A fitted model's guesses for possibly hypothetical materials (not calculations):

With ML-DFT-r2SCAN, we obtain for rhombohedral V₉P₄Se₈ (R3m) a resistivity times mean free path of 108 ×10⁻¹⁶ Ω m². Calculations on LaV(PO4)2 (P1) with ML-r2SCAN+U shifted to the HSE06 gap yield a refractive index at 589 nm of 1.8. Calculations on monoclinic MgAg(SeO₃)₂ (C2/c) with ML-DFT-r2SCAN yield a vibrational free energy (100 K) of 62 meV/atom. Calculations on tetragonal Zn₂Ga₃Ir (P4̄m2) with ML-DFT-r2SCAN yield an elastic constant (C44) of 39 GPa. With ML-DFT-r2SCAN, we obtain for cubic PtCuAl₂ (Fm3̄m) a unscreened plasma energy of free electrons of 7.5 eV. Calculations on rhombohedral Mn₁₄Al₈Zn₇As₂O (R3m) with ML-DFT-r2SCAN yield a universal anisotropy index of 0.4. Calculations on monoclinic SnHfF₆ (C2/c) with ML-r2SCAN with spin–orbit coupling yield a conduction spin splitting coefficient α of 0.000 eV Å. With ML-r2SCAN with spin–orbit coupling, we obtain for orthorhombic Cs₂ThF₆ (Immm) a conduction spin splitting of 0 meV. Calculations on orthorhombic Ti₅Ge (Pnna) with ML-DFT-r2SCAN yield a density of 5.2 g/cm³. With ML-r2SCAN+rVV10, we obtain for monoclinic La₄BiSeTe₂ (P2/m) a volume of 33 Å³ per atom. With ML-DFT-r2SCAN, we obtain for YHf3Rh4 (R-3m) a Young's modulus of 132 GPa. With ML-DFT-r2SCAN, we obtain for tetragonal Mn₅Au₂Si (I4/mmm) a lead of parallel spins over the best other order of -99 meV per magnetic atom.